Values estimated by a neural network for known or invented materials (not first-principles results).

HfMgSc₂Ga₂Se₂S₇ (space group #8) / ML-r2SCAN, averaged at 300 K, over all directions / direction-averaged hole mass 0.90 m0
ZrNi₂Si₂/zinc oxide (0001̄) metal-semiconductor junction / ML-r2SCAN with HSE06 band edges (remark: this method failed a lab check) / electron barrier height -0.14 eV
cubic germanium telluride (100)/cubic barium zirconate (100) interface, coincidence cell 2 / ML-r2SCAN+rVV10 (remark: this method failed a lab check) / work of separation 0.68 J/m2
Zn₀.₂₅Cd₀.₅Mg₀.₂₅Te/HgₓZn₁₋ₓTe (x = 0.625) heterostructure, coherently strained to (001)-oriented CdTe / ML-HSE06+SOC (remark: this method failed a lab check) / valence band discontinuity ΔEv (positive if higher in the first layer) -0.49 eV